Machine-learning estimates, not calculations

orthorhombic TiB(001)/cubic Ti3AlN(110) stack; ML-predicted r²SCAN+rVV10; work of separation: 5.6 J/m²
tetragonal BaSe3(100)/cubic Cs2ZrCl6(110) stack; ML-predicted r²SCAN+rVV10; work of separation: 0.2 J/m²
tetragonal MoSi2(101)/cubic SrMg(100) stack; ML-predicted r²SCAN+rVV10; work of separation: 2.5 J/m²
cubic Ca(111)/trigonal Ba3MgNb2O9(11-20) stack; ML-predicted r²SCAN+rVV10 (remark: this method failed a lab check: work of separation); work of separation: 1.5 J/m²
monoclinic TiO(20-1)/tetragonal TaP(101) stack; ML-predicted r²SCAN+rVV10; work of separation: 2.5 J/m²
cubic YAg(110)/cubic Mo3Ga(110) stack; ML-predicted r²SCAN+rVV10; work of separation: 3.2 J/m²
Ca(001) coating on Ta2C(01−12) (anti-CdI2 structure); ML-predicted r²SCAN+rVV10 (remark: this method has passed no lab check, and failed one on pairs that react); work of separation: 2.1 J/m²
Ccce AuSn4(001) on P-3m1 TiTe2(0001); ML-predicted r²SCAN+rVV10; work of separation: 0.5 J/m²
cubic Ta(110)/cubic K2SiF6(110) stack; ML-predicted r²SCAN+rVV10 (remark: this method failed a lab check: work of separation); work of separation: 0.4 J/m²
Pnma Bi2S3(100) on Pm-3m KZnF3(110); ML-predicted r²SCAN+rVV10; work of separation: 0.5 J/m²
Cmcm HfSi2(001) on P4/mmm MnPt(001); ML-predicted r²SCAN+rVV10; work of separation: 3.4 J/m²
P63/mmc Zr(0001) on Pnma LaScO3(100); ML-predicted r²SCAN+rVV10 (remark: this method failed a lab check: work of separation); work of separation: 2.1 J/m²
tetragonal NbP(103)/hexagonal Nb2AlC(10-10) stack; ML-predicted r²SCAN+rVV10; work of separation: 2.2 J/m²
rhombohedral PtTe(0001)/orthorhombic Ca3SiO(110) stack; ML-predicted r²SCAN+rVV10 (remark: this method failed a lab check: work of separation); work of separation: 1.4 J/m²
P4/mmm FePd(001) on Pm-3m VRh3(110); ML-predicted r²SCAN+rVV10; work of separation: 5.4 J/m²
Im-3m W(111) on P-3m1 SrMg2As2(0001); ML-predicted r²SCAN+rVV10 (remark: this method failed a lab check: work of separation); work of separation: 2.9 J/m²
tetragonal Ta2Ni(110)/orthorhombic MoGe2(001) stack; ML-predicted r²SCAN+rVV10; work of separation: 4.3 J/m²
Pmn21 Cu2MgSiS4(010) on Pmn21 Cu2ZnSiS4(010); ML-predicted r²SCAN+rVV10; work of separation: 0.8 J/m²
orthorhombic Cr3C(001)/orthorhombic Cs2S(101) stack; ML-predicted r²SCAN+rVV10 (remark: this method failed a lab check: work of separation); work of separation: 1.1 J/m²
tetragonal Mo5Si3(101)/tetragonal Ir3Si(101) stack; ML-predicted r²SCAN+rVV10; work of separation: 4.8 J/m²
tetragonal CoPt(100)/rhombohedral SnSb2Te4(0001) stack; ML-predicted r²SCAN+rVV10 (remark: this method failed a lab check: work of separation); work of separation: 2.1 J/m²
orthorhombic ZrGe(110)/cubic CuAu3(100) stack; ML-predicted r²SCAN+rVV10; work of separation: 2.6 J/m²
Pm-3n Mo3Si(100) on P42/nmc ZrO2(001); ML-predicted r²SCAN+rVV10 (remark: this method failed a lab check: work of separation); work of separation: 1.9 J/m²
monoclinic Ir4Si5(001)/cubic ThRh3(100) stack; ML-predicted r²SCAN+rVV10; work of separation: 5.8 J/m²